Crystal  Symmetry  Method  Result
Mn₂SiPt₄W₇  P4/mmm  ML-DFT-r2SCAN  density 18 g cm⁻³
CeO₂  Fm3̄m  ML-DFT-r2SCAN  ionic contribution to the dielectric constant 22
Sr₂CaLa₄Au₂  I4̄2d  ML-DFT-r2SCAN  imaginary part of the dielectric function at 633 nm 14
Co₂Ge  P6̄2m  ML-DFT-r2SCAN  degree of transport spin polarisation 65 %
FrSrRhH₆  F4̄3m  ML-DFT-r2SCAN  density 4.9 g cm⁻³
AgCd₃InS₅  P1  ML-DFT-HSE06  birefringence magnitude 0.02
Cr₂GaCoGeSb₂  I4̄3m  ML-DFT-r2SCAN  solar absorptivity of the opaque material 50 %
Sr7Sc2GeIr2O15  R-3c  ML-r2SCAN and HSE06  IR intensity of the most intense mode 3380 km/mol
La₃Ni₈B₆  Fmmm  ML-DFT-r2SCAN  imaginary dielectric function ε2 (interband only) at 5 eV 8.3
Cs₄MgHg₂Se₅  I4̄3m  ML-DFT-r2SCAN  zero-point energy (ZPE) 18 meV per atom
R-3m Ti5Al2C3(0001) on P63/mmc Zr(0001), fit 3  -  ML-r2SCAN+rVV10  shortest nearest-neighbor distance across the interface 2.9 angstrom
AlRhS₄  Cmmm  ML-DFT-r2SCAN  lowest Drude plasma frequency 0.9 eV